# Neural-network predictions for materials that may not exist

| formula | symmetry | case | theory | remark | result |
|---|---|---|---|---|---|
| Y–Zn–Ta–O glass (14.8 at.% Y, 12.2 at.% Zn, 11 at.% Ta and 62 at.% O) | - | - | ML-HSE | a learned potential made the glass | estimated band gap including tail states 4.80 eV |
| CdSc2O4 | Fd-3m | Sc_Cd, optimal growth conditions for forming the defect | ML-r²SCAN with HSE06 band edges | further charges may be stable | formation energy ΔEf with the Fermi level at the center of the bandgap -0.34 eV |
| melilite-type La2Be2GeO7 | - | H_i | an ML model of the study of a defect (r²SCAN, against HSE06's band edges) | further charges may be stable | E_form (mid-gap Fermi level, growth conditions favoring the defect) 1.12 eV |
| In0.9375Al0.0625As0.875Sb0.125/InP0.9375As0.0625 heterostructure on a (001) InAs substrate | - | - | ML-HSE06+SOC | this method failed a lab check | CBO (InAs0.0625P0.9375 relative to In0.9375Al0.0625As0.875Sb0.125) 0.35 eV |